Surrogate-model predictions

| Crystal | Theory | Remark | Work of separation W_sep [J m-2] |
|---|---|---|---|
| Fd-3m YNi2(100) on R3m InSe(0001) | surrogate r²SCAN+rVV10 | this method failed a lab check: work of separation | 1.91 |
| monoclinic TiS₃(101̄)/tetragonal ZnF₂(110) stack | surrogate r²SCAN+rVV10 | - | 0.41 |
| hexagonal Ti₂GaC(101̄0)/tetragonal Nb₃B₂(100) stack | surrogate r²SCAN+rVV10 | - | 2.91 |
| hexagonal Zn(0001)/cubic Ge(110) stack | surrogate r²SCAN+rVV10 | this method failed a lab check: work of separation | 1.25 |
| tetragonal AlInP₂(100) [zincblende (110)]/spinel ZnAl₂S₄(110) stack | surrogate r²SCAN+rVV10 | - | 0.75 |
| Fm-3m LaTe(100) on P42/mnm MgF2(100) | surrogate r²SCAN+rVV10 | this method failed a lab check: work of separation | 0.68 |
| P63/mmc Ti2GaN(0001) on C2/c LaNbO4(110) | surrogate r²SCAN+rVV10 | this method failed a lab check: work of separation | 1.21 |
| TiSi₂(010) [Fddd]/half-Heusler LiZnN(110) stack | surrogate r²SCAN+rVV10 | this method failed a lab check: work of separation | 2.02 |
| orthorhombic Ti₆Ge₅(110)/monoclinic ZrS₃(001) stack | surrogate r²SCAN+rVV10 | this method failed a lab check: work of separation | 2.05 |
| Cu3Au(111) on AlN(11−20) (wurtzite structure) | surrogate r²SCAN+rVV10 | this method failed its lab check | 1.63 |
| Pc Ag2ZnSiO4(010) on P4/mmm K2PtCl4(201) | surrogate r²SCAN+rVV10 | - | 0.49 |
| tetragonal Ir₃Si(001)/hexagonal Ta₅N₆(101̄0) stack | surrogate r²SCAN+rVV10 | - | 5.09 |
| Cu(111)/LaInO₃(100) | surrogate r²SCAN+rVV10 | this method failed a lab check: a work of adhesion's change between two substrates | 1.27 |
| hexagonal MoC(112̄0)/cubic CoAl(110) stack | surrogate r²SCAN+rVV10 | - | 3.8 |
| bcc Cs(110)/tetragonal GeO₂(100) stack | surrogate r²SCAN+rVV10 | this method failed a lab check: work of separation | 1.1 |
| tetragonal Si₃Ge(112) [diamond structure (110)]/tetragonal CsAgO(110) stack | surrogate r²SCAN+rVV10 | - | 0.67 |
| orthorhombic Ag₃Sn(001)/CsCl-type TmTl(100) stack | surrogate r²SCAN+rVV10 | - | 2.34 |
| hexagonal Ti₃Se₄(101̄0)/hexagonal Re(0001) stack | surrogate r²SCAN+rVV10 | - | 1.98 |
| Fm-3m PtSn2(110) on Fd-3m La2Zr2O7(110) | surrogate r²SCAN+rVV10 | this method failed a lab check: work of separation | 0.56 |
| tetragonal TiAlN₂(001) [rock salt (100)]/half-Heusler DyNiSb(100) stack | surrogate r²SCAN+rVV10 | this method failed a lab check: work of separation | 2.23 |
| rhombohedral LaCuO₃(011̄2)/rhombohedral CdCN₂(112̄0) stack | surrogate r²SCAN+rVV10 | this method failed a lab check: work of separation | 1.17 |
| Cmcm CaAg(010) on P4/mmm FePd(101) | surrogate r²SCAN+rVV10 | - | 2.4 |
| P-3m1 Ta2C(01-11) on P63/mmc Nb2AlC(0001) | surrogate r²SCAN+rVV10 | - | 5.15 |
| hexagonal Zr(0001)/cubic TmAu(111) stack | surrogate r²SCAN+rVV10 | - | 2.78 |
| CsCl-type LiTl(110)/cubic YPt₃(100) stack | surrogate r²SCAN+rVV10 | - | 3 |
| hexagonal YB₂(101̄1)/tetragonal SnO₂(110) stack | surrogate r²SCAN+rVV10 | this method failed a lab check: work of separation | 2.26 |
| I-43d Sc4C3(110) on Fd-3m Y2Ti2O7(110) | surrogate r²SCAN+rVV10 | - | 2.09 |
| Fd-3m LaRu2(111) on R-3c Zr3O(0001) | surrogate r²SCAN+rVV10 | - | 2.83 |
| hexagonal Hf(101̄1)/monoclinic SrGa₄O₇(110) stack | surrogate r²SCAN+rVV10 | this method failed a lab check: work of separation | 3.02 |
| orthorhombic LaYO₃(110)/tetragonal CuInSe₂(103) stack | surrogate r²SCAN+rVV10 | - | 1.06 |
| cubic TiRu(110)/WC-type ZrTe(112̄0) stack | surrogate r²SCAN+rVV10 | - | 2.53 |
| orthorhombic SrSn(010)/fcc Ag(100) stack | surrogate r²SCAN+rVV10 | - | 1.16 |